Estimates for ideal, clean interfaces

Crystal  Functional  Remark  Work of separation [J/m²]
trigonal Sb2Te(0001)/orthorhombic Ni2Ge(100) interface  ML-predicted r2SCAN+rVV10  -  1.24
Ce(001)/LaPO4(010) (monazite structure) stack  ML-predicted r2SCAN+rVV10  this method failed a lab check: a work of adhesion's change between two substrates  0.88
tetragonal TaAs(001)/cubic TiRu(100) interface  ML-predicted r2SCAN+rVV10  -  4.98
tetragonal MoSi2(001)/orthorhombic BaPd(010) interface  ML-predicted r2SCAN+rVV10  -  1.6
cubic ZrN(100)/hexagonal Tc(10-10) interface  ML-predicted r2SCAN+rVV10  -  3.19
hexagonal ScTe(10-13)/fluorite ThO2(111) interface  ML-predicted r2SCAN+rVV10  this method failed a lab check: work of separation  1.13
Sc(0001)/Ta2C(01−12) (anti-CdI2 structure) stack  ML-predicted r2SCAN+rVV10  this method has passed no lab check, and failed one on pairs that react  3.62
fcc Pt(110)/rhombohedral RbHoSe2(10-14) interface  ML-predicted r2SCAN+rVV10  this method failed a lab check: work of separation  1.7